ML-r2SCAN gives FeRhGa₂ [P4/mmm] an unscreened plasma frequency of 3.3 eV.
ML-r2SCAN predicts that Mn₂Pd₃Sb [P-3m1] has an unscreened plasma frequency of 4.4 eV.
ML-r2SCAN predicts that Ca₂Mg₂Zn [R-3m] has an unscreened plasma frequency of 4.9 eV.
ML-r2SCAN predicts that Ca₂Mg₇Ga [P-4m2] has an unscreened plasma frequency of 5.3 eV.
ML-r2SCAN gives BaZn₂ [Fd-3m] an unscreened plasma frequency of 4.6 eV.
ML-r2SCAN predicts that Y₄ZrTi₄Ni₆Pt [P2/m] has an unscreened plasma frequency of 2.4 eV.
ML-r2SCAN gives V5FeSi2 [P-4m2] an unscreened plasma frequency of 2.6 eV.
ML-r2SCAN+rVV10 gives La₃Rh₂Bi₄ [C2/m] an unscreened plasma frequency of 2.1 eV.